Estimates, from a fitted model

Columns: ML-estimated forbidden gap [eV]; ML-estimated Debye temperature [K]; ML-estimated highest phonon frequency [cm⁻¹]; ML-estimated volume per atom [Å³]
Be0.35Mg0.65Se = 4.4 304 487 22.2
Cu2GePbS4 = 1.8 258 388 20.8
Yb2Zr4SO14 = 3.7 466 981 12.24
CeTmSiO5 = 3.5 434 956 13.31
K2OsF6 = 2.2 239 621 15.10
In0.1Ga0.9Te = 1.4 178 273 30.1
Cs2Cd3(Al4S7)4 = 3.8 295 530 23.4
Ba1.9Sr0.1Mn2Sb2O = 0.59 227 400 27.3
AuCu3TiS4 = 1.5 272 423 18.39
CsTmSrO3 = 5.1 320 516 18.03
YV0.96Ta0.04Se2O8 = 2.7 386 926 12.98
Ca0.95Cd0.05O = 6.3 610 384 13.88
BeCdSn1.9Ge0.1As4 = 0.77 280 512 24.5
InAs0.41P0.59 = 0.9 272 321 26.3
Mg9As6Te2O30 = 4.8 509 973 11.99
LiB0.04Al0.96H4 = 5.4 447 1959 11.18
Ba2Pb2SF14 = 6.2 220 692 15.34
Sr5Al2As6 = 1.1 264 336 27.5
Cd0.94Ca0.06S = 2.5 212 308 25.1
SrZr3Hg2N6 = 1.9 369 695 14.12
RbTe4GaHg2 = 1.2 130 220 34.0
SrK2Nb2O7 = 3.4 446 806 14.48
Tl2ZnSiTe4 = 1.0 138 353 30.1
WSe1.9S0.1 = 1.6 234 360 20.1
EuHg2P2 (P-3m1) = 0.71 195 258 23.3
LiSr2Mn2N3 = 1.0 378 725 15.11
InBi2Se3.2O0.8Cl = 1.2 182 405 24.2
Gd6Ga4S15 = 2.6 284 389 21.8
BaLa2GdO5 = 4.6 342 593 17.01
Ga1.76Fe0.24O3 = 3.6 562 766 10.49
AlBPdO4 = 2.6 669 1093 9.56
K3Y3PdS7 = 1.9 285 344 24.8